Output of a DFT surrogate for real and hypothetical materials (not calculations).

Calculations on C20H34N2AlO4P2S4 (space group P-1, No. 2) with ML-hybrid DFT (HSE06) yield a predicted band gap of 3.1 eV.
With ML-r2SCAN+rVV10, we obtain for V5GaNi2Te11 (space group Imm2, No. 44) a shear modulus of 31 GPa.
Calculations on melt-quenched amorphous Mg0.58Nb0.35Zr0.07OxNy (N/(N+O) = 0.25) with ML-r2SCAN+rVV10 (remark: a learned potential made the glass) yield a Young's modulus of 125 GPa.
With ML-r2SCAN+rVV10, we obtain for Y2PdSe (space group Cmcm, No. 63) a plasma frequency of 3.3 eV.